Estimates for ideal, clean interfaces

crystal; method; remark; work of separation [J/m²]
I41/amd Sn(100) on P42/mnm CoGa3(111); surrogate r2SCAN+rVV10; -; 1.4
Pmn2₁ Ag₃AsS₄(010)/P1̄ Bi₄O₇(010) interface; surrogate r2SCAN+rVV10; -; 0.4
P6₃/mmc Ti₂GaN(101̄0)/P6₃/mmc Ti₂AlN(101̄0) interface; surrogate r2SCAN+rVV10; -; 4.2
Fe(110) on Zr-ended CaZrO3(010) (orthorhombic perovskite structure); surrogate r2SCAN+rVV10; this method failed a lab check: a work of adhesion's change between two substrates; 1.7
P6/mmm YSi₂(101̄1)/R3̄m NaInSe₂(011̄2) interface; surrogate r2SCAN+rVV10; this method failed a lab check: work of separation; 0.6
Pnma LaGaO₃(001)/P6₃mc ZnO(112̄0) interface; surrogate r2SCAN+rVV10; -; 1.5
P6₃/mmc Ti₂AlN(0001)/P3̄m1 PdTe₂(0001) interface; surrogate r2SCAN+rVV10; -; 3
F4̄3m AlSb(111)A/P6₃mc CdS(0001)A interface; surrogate r2SCAN+rVV10; -; 1.2
P6₃/m Nb₃S₄(101̄0)/Fm3̄m Fe₃Si(111) interface; surrogate r2SCAN+rVV10; -; 2.4
Fm-3m ThN(100) on R-3m SnSb2Te4(0001); surrogate r2SCAN+rVV10; this method failed a lab check: work of separation; 1.4
Cmcm CaAg(111)/P3̄m1 Ta₂C(011̄1) interface; surrogate r2SCAN+rVV10; -; 2.1
Fm-3m Ag(110) on Fm-3m GeTe(100); surrogate r2SCAN+rVV10; this method failed a lab check: work of separation; 1.1